Neural-network predictions (not first-principles results):

## Ge2B2O7 in C2
ML-DFT-r2SCAN results
K_0: 43.6 GPa

## Co₃Rh₄ in #176
ML-DFT-r2SCAN results
K_0: 232 GPa

## Rb2B12Br12 in R-3
ML-DFT-r2SCAN results
K_0: 8.5 GPa

## Al₃MnTi₂ in #194
ML-DFT-r2SCAN results
K_0: 112 GPa

## Al₂Na₂Se₃ in #12
ML-DFT-r2SCAN results
K_0: 31.8 GPa

## As₃BaIn₂Na₄Sb in #166
ML-r2SCAN+rVV10 results
K_0: 33.7 GPa

## Co₄Ni₃Pd₉Sc₈ in #186
ML-DFT-r2SCAN results
K_0: 136 GPa

## BeRbS₃Sc in #63
ML-DFT-r2SCAN results
K_0: 38.9 GPa

## AlB₄Hf₄ in #71
ML-DFT-r2SCAN results
K_0: 183 GPa

## GaMg₆Zn in #123
ML-DFT-r2SCAN results
K_0: 46.8 GPa

## Cd₃Te₅ in #134
ML-r2SCAN+rVV10 results
K_0: 30.4 GPa

## MgMn₄V₅ in #149
ML-DFT-r2SCAN results
K_0: 82 GPa

## Co₂Hg₄Mg₃O₃Te₆ in #9
ML-DFT-r2SCAN results
K_0: 49.9 GPa

## B₂CuO₁₆S₄ in #15
ML-DFT-r2SCAN results
K_0: 29.4 GPa

## Ba2Pd2Bi in Immm
ML-r2SCAN+rVV10 results
K_0: 51.4 GPa

## LiNaSn₂Te₃ in #186
ML-DFT-r2SCAN results
K_0: 29.4 GPa